| formula | symmetry | case | theory | remark | (+/0) charge transition level above the VBM [eV] |
|---|---|---|---|---|---|
| HgRbBr₃ | #194 | O substituting for Br | ML-r²SCAN+rVV10 with HSE06 band edges | further charges may be stable | 1.26 |